Task: estimate the ML-r2SCAN with HSE06's shift result for melt-quenched amorphous GeBaO$_x$ (Ge:Ba = 76:24) (remark: a learned potential made the glass; this method failed a lab check).
Answer: predicted Tauc optical gap 4.42 eV

Task: estimate the ML-r2SCAN with HSE06 band edges result for Ni$_3$Si deposited on N-terminated diamond(001) (remark: this method failed a lab check).
Answer: electron Schottky barrier 3.24 eV

Task: estimate the ML-HSE06 result for the ScNO$_4$(010) surface (Pnc2) (from the bulk band edges).
Answer: E$_{vac}$ − E$_{VBM}$ 9.49 eV

Q: What does ML-r2SCAN+rVV10 with HSE06 band edges give for a Cs vacancy (V$_{Cs}$) in cesium zinc tin telluride (Cs$_2$ZnSnTe$_4$) (I$\bar{4}$) (remark: further charges may be stable)?
A: The acceptor ionization energy (0/−) is 0.21 eV.

Task: estimate the ML-r²SCAN result for intermetallic BaSr$_4$Ca$_5$La$_8$ (P2$_1$2$_1$2$_1$).
Answer: bare plasma frequency ω$_{pl}$ 1.13 eV

Q: What does ML-r2SCAN+rVV10 give for I4/mmm ZrAl3(001) on Pm-3m LiTl(100) (remark: this method failed a lab check)?
A: The W$_{sep}$ is 1.84 J/m2.

Q: What does ML-r2SCAN+rVV10 give for the (100) surface of (N2O)(SO2F2)3 (P1)?
A: The surface energy per unit area is 0.10 J/m2.

Q: What does ML-r2SCAN+rVV10 give for VN(100)/ML MoSSe (Se side down)?
A: The unrelaxed work of separation W$_{sep}$ is 0.57 J/m2.

Task: estimate the ML-r2SCAN+rVV10 with HSE06 band edges result for CaAl$_4$O$_7$(110) with a RbAlF$_4$(100) overlayer.
Answer: valence band offset ΔE$_v$ (positive if lower in CaAl$_4$O$_7$) -3.05 eV

Q: What does ML-r2SCAN+rVV10 with HSE06 band edges give for MoSe$_2$(0001) with a NaCl(100) overlayer, fit 2?
A: The valence band offset ΔE$_v$ (positive if lower in MoSe$_2$) is -2.30 eV.

Task: estimate the ML-r²SCAN result for the KSrNb$_2$O$_6$F(010) surface (Ima2).
Answer: E$_{vac}$ − E$_{VBM}$ 5.36 eV

Task: estimate the ML-r2SCAN with HSE06 band edges result for Zr3Co on Si(001), with segregated Y (remark: this method failed a lab check).
Answer: electron Schottky barrier 0.23 eV

Task: estimate the ML-r2SCAN+rVV10 result for melt-quenched amorphous Ge–Si–Te (16 at.% Ge, 37 at.% Si and 47 at.% Te) (remark: a learned potential made the glass).
Answer: density 4.39 g cm⁻³

Task: estimate the ML-r2SCAN+rVV10 result for RbCrGeSe$_3$ (P2$_1$/m).
Answer: effective mass of a hole (m*$_h$) 0.97 mₑ

Q: What does ML-r²SCAN give for a dilute Ge dopant in Hf (P6/mmm)?
A: The solution enthalpy referenced to the pure solute element is -0.61 eV.

Q: What does ML-HSE06 give for La on Ca's site in CaSnO3 (Pnma) (remark: further charges may be stable)?
A: The (+/0) charge transition level above the VBM is 4.21 eV.

Q: What does ML-r2SCAN+U and HSE06 give for strontium cobalt iridium oxide (Sr$_3$CoIrO$_6$) (C2/c)?
A: The ε$_∞$ is 4.36.

Task: estimate the ML-HSE06 result for the (011) surface of silver bismuth rhodium sulfide (Ag$_8$BiRh$_7$S$_{16}$) (Cm) (from the bulk band edges).
Answer: E$_{vac}$ − E$_{VBM}$ 5.64 eV

Task: estimate the ML-r2SCAN+rVV10 result for CsRbSc2Ge2Se8 (I-4).
Answer: formation energy -1.18 eV atom⁻¹

Q: What does an ML model of a dielectric-dependent hybrid + spin-orbit coupling give for the β-Al$_{0.25}$In$_{0.5}$Ga$_{1.25}$O$_3$/β-In$_{0.5}$Al$_{1.5}$O$_3$ heterojunction grown on β-Ga$_2$O$_3$(010) (remark: this method failed a lab check)?
A: The conduction band offset ΔE$_c$ (positive if lower in β-Al$_{0.25}$In$_{0.5}$Ga$_{1.25}$O$_3$) is 1.13 eV.

Q: What does ML-r2SCAN+rVV10 with HSE06 band edges give for Ir(110)/ML ZrNCl (remark: this method failed a lab check)?
A: The electron Schottky barrier is 0.12 eV.

Task: estimate the ML-r²SCAN result for MgB$_{12}$H$_{12}$ (Cc).
Answer: shear elastic modulus 8.4 GPa

Task: estimate the ML-r²SCAN result for Mg$_2$Cd$_{10}$In$_4$Ni$_5$N$_9$ (P4/mbm).
Answer: formation energy -0.05 eV atom⁻¹

Q: What does ML-r²SCAN give for intermetallic NbAl$_5$IrPd$_{12}$ (I4mm)?
A: The bare plasma frequency ω$_{pl}$ is 3.23 eV.